formula & symmetry & method & result \\
\hline
Y5Ga & Cmmm & ML-r²SCAN & hydrostatic bulk modulus 45 GPa \\
Cu3Ir3Mg2Sr4 & #35 & ML-r²SCAN & mean interband ε2 from 800 to 2500 nm 30 \\